Surrogate-model predictions for known or invented materials (not calculations)

Crystal	Symmetry	Method	Result
Sc4Al2Ni7Ge4B2	Immm, no. 71	ML-r2SCAN	Drude plasma energy ħΩ_p 2.87 eV
Y4Ni6Ir5	P-3m1, no. 164	ML-r2SCAN	Drude plasma energy ħΩ_p 2.41 eV
Ta3V6SiGe2N3	P-3, no. 147	ML-r2SCAN	Drude plasma energy ħΩ_p 2.46 eV
PuTb3S4	Pm-3n, no. 223	ML-r2SCAN	Drude plasma energy ħΩ_p 3.03 eV
NbVW4	P4/mmm, no. 123	ML-r2SCAN	Drude plasma energy ħΩ_p 6.55 eV
LaZn3GaPd	P4/mmm	ML-r2SCAN	Drude plasma energy ħΩ_p 4.81 eV
SrMg2Sc7Fe2	P-42m, no. 111	ML-r2SCAN	Drude plasma energy ħΩ_p 1.67 eV
Ba2Pd6SiAu	P-3, no. 147	ML-r2SCAN	Drude plasma energy ħΩ_p 2.99 eV
Y3Pd20Ge6	Fm-3m	ML-r2SCAN	Drude plasma energy ħΩ_p 2.97 eV
Au2Ag4ZnCr3	Pca2_1, no. 29	ML-r2SCAN	Drude plasma energy ħΩ_p 3.63 eV
Al2AsO	Pmmn, no. 59	ML-r2SCAN	Drude plasma energy ħΩ_p 4.17 eV
Ba3Al2In4	C2/m, no. 12	ML-r2SCAN	Drude plasma energy ħΩ_p 2.26 eV
Ca2Al	I4/mmm, no. 139	ML-r2SCAN	Drude plasma energy ħΩ_p 4.29 eV
Hf3Ti	Imm2	ML-r2SCAN	Drude plasma energy ħΩ_p 3.50 eV
CoRhGe	Pc, no. 7	ML-r2SCAN	Drude plasma energy ħΩ_p 2.20 eV
Eu2NiPt3In2	P3m1, no. 156	ML-r2SCAN	Drude plasma energy ħΩ_p 3.64 eV
Ca2Zr6PdRhN4	P4/nmm, no. 129	ML-r2SCAN	intraband plasma energy at the r2SCAN level 3.29 eV
Ca2Cu4Se3Sb	P-4m2, no. 115	ML-r2SCAN	Drude plasma energy ħΩ_p 3.27 eV
Sb3SeS3	P-1, no. 2	ML-r2SCAN+rVV10	Drude plasma energy ħΩ_p 2.65 eV
Y22Hf4SnBiN28	P-6m2	ML-r2SCAN	Drude plasma energy ħΩ_p 1.64 eV
Pd2Si	R-3m, no. 166	ML-r2SCAN	Drude plasma energy ħΩ_p 6.16 eV
Hf9Fe2Zn	P4/mmm, no. 123	ML-r2SCAN	Drude plasma energy ħΩ_p 2.73 eV
Ca2Ag3InAl4	P-4m2	ML-r2SCAN	Drude plasma energy ħΩ_p 5.71 eV
CrRh3	Pm-3m, no. 221	ML-r2SCAN	Drude plasma energy ħΩ_p 6.74 eV